monoclinic Cs₂UAc₂Te₆ (C2/m)
functional: ML-r²SCAN+rVV10
m_h: 7 mₑ

Cu3Au(111) on Ni2Si(210) (Co2Si structure)
functional: ML-r²SCAN+rVV10
remark: this method failed a lab check
W_sep: 3.2 J/m^2

triclinic Mg₃Co₂Si₄O₁₄ (P1̄)
functional: ML-r²SCAN+U
electron band mass: 24 mₑ

monoclinic NaSiSe₂ (C2/m), calculated at 300 K
functional: ML-r²SCAN+rVV10
lattice thermal conductivity κ_l in the absence of isotopic disorder: 1.6 W/(m K)